According to ML-r2SCAN+U, MnSnF6 [R-3, no. 148] has a formation energy from the elements of -2.85 eV/atom.
According to ML-r²SCAN, a Pt3V electrode on a-Al2O3 (remark: a learned potential made the glass) has an unrelaxed work of separation of 1.60 J/m^2.
According to an ML model of the study of a defect (r2SCAN+rVV10, against HSE06's band edges, with one trapped carrier's self-interaction removed), the point defect Mg_In in InP (indium monophosphide) [F-43m, no. 216] (remark: further charges may be stable) has a defect formation energy at mid-gap under the most favorable growth conditions of 0.46 eV.
At the ML-GGA-PBEsol level, the (10-12) surface of InRe3Ni2Rh7 [P63/mcm] shows an E_vac − EF of 4.78 eV.
At the ML-r2SCAN+U level, CaBi2SnO6 [R3, no. 146] shows a formation energy from the elements of -1.91 eV/atom.
At the ML-r²SCAN level, PdCa15N8 [Imm2, no. 44] shows a formation energy from the elements of -0.82 eV/atom.
At the ML-r2SCAN+rVV10 level, non-crystalline silicon-boron-carbon-oxygen (20 at.% Si, 32 at.% B, 41 at.% C and 7 at.% O, 2.613 g/cm3) (remark: a learned potential made the glass) shows an elastic modulus of 273 GPa.
At the ML-r2SCAN+rVV10 level, non-crystalline gallium-germanium-selenium (20 at.% Ga, 29 at.% Ge and 51 at.% Se) (remark: a learned potential made the glass) shows a ΔEf of -0.31 eV/atom.
At the ML-r²SCAN level, HgSnSeO6 [P-31c] shows a Tr(κL)/3 of the isotopically pure material at 300 K (BTE, r2SCAN functional) of 4.4 W/m·K.
At the ML-r2SCAN+rVV10 on a learned potential's paths level, C diffusion via vacancies in H34C25N5Cl5 [P1, no. 1] (ion charge: 2, path: the easiest) shows a barrier height for migration of 1.02 eV.
According to ML-r2SCAN+rVV10, NiSb2(010) (Pnnm) on top of OsP2(010) (Pnnm), coincidence cell 2 (remark: this method failed a lab check) has an interfacial work of separation of 1.47 J/m^2.
At the ML-r²SCAN level, ZnHfN2 [Pna21, no. 33] (remark: without LO-TO splitting) shows a highest-frequency Γ mode without LO–TO splitting of 764 cm^-1.
According to ML-r²SCAN, Ho deposited on InP(110) has an interfacial energy of -3.78 J/m^2.
At the ML-r²SCAN level, Ba2SnO4 (dibarium stannate) [Pnma, no. 62] shows a static k value of 15.5.
According to ML-r²SCAN, non-crystalline Si29.6Al5.2O61.2N3.9 (remark: a learned potential made the glass) has a static dielectric constant of 4.37.
According to an ML model of the study of adsorption in HSE06+D4 (starting from r2SCAN's structures), a (100) slab of ErTaO4 (erbium orthotantalate) [C2/c, no. 15] has an adsorption energy E_ads of OH calculated using HSE06 with the D4 dispersion correction of 1.83 eV.
At the ML-r²SCAN level, ScHf2Ni4Si4 [Immm, no. 71] shows a predicted electronic band gap of 0.00 eV.
At the ML-r2SCAN with HSE06 band edges level, the point defect Zn_Ca in CaSiN2 (calcium silicon nitride) [R-3m, no. 166] (remark: further charges may be stable) shows a (−1/0) defect level above the top of the valence band of 3.27 eV.
At the ML-r²SCAN level, a neutral Al vacancy in Sc6Al2C [Fm-3m] (Al-rich) shows an E_form of 3.38 eV.
According to ML-r2SCAN+rVV10, PtBi (platinum monobismuthide) [P42/mmc, no. 131] has a formation energy from the elements of -0.12 eV/atom.
At the ML-r²SCAN level, BaMgZnF6 [P-31c] (at 300 K) shows an isotopically pure lattice thermal conductivity of 2.28 W/m·K.
According to ML-HSE06+SOC, the AlGaN (Al fraction 0.125)/In0.1875Al0.625Ga0.1875N interface, coherently strained to (0001)-oriented GaN (remark: this method failed a lab check) has a CBO (In0.1875Al0.625Ga0.1875N − Al0.125Ga0.875N) of 0.01 eV.
At the ML-r²SCAN level, crystalline Hf3AlC4 on amorphous HfSiO4 (remark: a learned potential made the glass) shows an unrelaxed work of separation of 2.31 J/m^2.
According to ML-RPBE, the (100) surface of Cs4Rb2LaScBi4 [P-1] has a H adsorption energy (RPBE) of 0.23 eV.